compound & space group & functional & remark & result \\
\hline
VIr/Si (001) contact, with interfacial H & - & ML-r²SCAN with HSE06 band edges & this method failed a lab check & electron barrier 0.6 eV \\
monoclinic AlNi4V (001) surface & C2/m & ML-DFT-r2SCAN & - & work function 4.8 eV \\